Q: What does ML-r²SCAN and r²SCAN+rVV10 give for zinc selenogallate (space group P-42m, #111)?
A: The static dielectric constant is 9.9.

Q: What does ML-DFT (r2SCAN) give for V2LaCs3O8 (space group R3, #146)?
A: The static dielectric constant is 11.4.